Properties predicted by machine learning for materials that may not exist (not simulated directly)

When Bᵢ in strontium tin oxide (Sr₄Sn₄O₁₁) (P1) is calculated with an ML model of the study of a defect (r2SCAN, against HSE06's band edges) (remark: further charges may be stable), the defect formation energy at mid-gap under the most favorable growth conditions is 3.5 eV. We ran ML-r2SCAN+rVV10 with HSE06 band edges on V_O in Ag₂HgSO₃Se (Cm) (at the chemical potential limit most favorable to the defect) (remark: further charges may be stable) and found that its defect formation energy with E_F halfway between the VBM and CBM is 1.0 eV. We ran an ML model of the study of a defect (r2SCAN, against HSE06's band edges, with one trapped carrier's self-interaction removed) on Hᵢ in NaGaGeO₄ (R3) (remark: further charges may be stable) and found that its defect formation energy at mid-gap under the most favorable growth conditions is 0.1 eV. We ran ML-r2SCAN with HSE06 band edges on F_O in strontium titanium oxide (Sr₂Ti₃O₈) (C2/m) (at the chemical potential limit most favorable to the defect) (remark: further charges may be stable) and found that its defect formation energy with E_F halfway between the VBM and CBM is -1.3 eV. We ran ML-r2SCAN with HSE06 band edges on Mg_In in Zn₂InPO₆ (Fm3̄m) (at the chemical potential limit most favorable to the defect) (remark: further charges may be stable) and found that its defect formation energy with E_F halfway between the VBM and CBM is 0.3 eV. When Ag on V's site in CaV2O6 (C2/m) (in the growth that favours it most) is calculated with ML-r2SCAN with HSE06 band edges (remark: further charges may be stable), the defect formation energy with E_F halfway between the VBM and CBM is 4.4 eV. We ran ML-r2SCAN with HSE06 band edges on Te on S's site in RbAg3S2 (C2/m) (in the growth that favours it most) (remark: further charges may be stable) and found that its defect formation energy with E_F halfway between the VBM and CBM is 0.4 eV. We ran ML-r2SCAN with HSE06 band edges on interstitial O in Ca2RaO3 (Cmc21) (in the growth that favours it most) (remark: further charges may be stable) and found that its defect formation energy with E_F halfway between the VBM and CBM is 0.9 eV. We ran ML-r2SCAN with HSE06 band edges on Li_Cd in ordered Cd₀.₇₅Zn₀.₂₅S (P4̄3m) (at the chemical potential limit most favorable to the defect) (remark: further charges may be stable) and found that its defect formation energy with E_F halfway between the VBM and CBM is 0.3 eV. When C_N in Mn₄P₆N₁₂S (I4̄3m) (at the chemical potential limit most favorable to the defect) is calculated with ML-r2SCAN with HSE06 band edges (remark: further charges may be stable), the defect formation energy with E_F halfway between the VBM and CBM is 1.7 eV. When Mg_Cu in potassium copper arsenide (K₂CuAs) (Cmcm) is calculated with an ML model of the study of a defect (r2SCAN, against HSE06's band edges) (remark: further charges may be stable), the defect formation energy at mid-gap under the most favorable growth conditions is 1.3 eV. When V on Hf's site in HfSiO4 (P3121) is calculated with an ML model of the study of a defect (r2SCAN, against HSE06's band edges) (remark: further charges may be stable), the defect formation energy at mid-gap under the most favorable growth conditions is 1.2 eV.